Estimated by a model fitted to DFT

ML-hybrid DFT (HSE06) run on 4H-SiC [P6_3mc, hexagonal], vacancy-assisted diffusion of substitutional iodine on silicon sites, q=+1 finished: migration barrier = 5.75 eV
ML-estimated hybrid DFT (HSE06) run on zinc-blende ZnTe [F-43m, cubic], magnesium interstitial migration, q=+2 finished: migration barrier = 0.75 eV
estimated hybrid DFT (HSE06) run on rutile GeO2 [P4_2/mnm, tetragonal], sulfur interstitial migration, q=+2 finished: migration barrier = 1.5 eV